{"formula": "SnIn2ZnBa", "sg": "Imm2", "xc": "ML-DFT-r2SCAN", "maximum Drude plasma frequency [eV]": 4.43}
{"formula": "BeIr5Au2B2", "sg": "P4/mbm", "xc": "ML-DFT-r2SCAN", "maximum Drude plasma frequency [eV]": 6.64}
{"formula": "YPdAg", "sg": "P4/nmm", "xc": "ML-DFT-r2SCAN", "maximum Drude plasma frequency [eV]": 4.62}
{"formula": "Ga2Ir3NiSc2", "sg": "P3m1", "xc": "ML-DFT-r2SCAN", "maximum Drude plasma frequency [eV]": 3.95}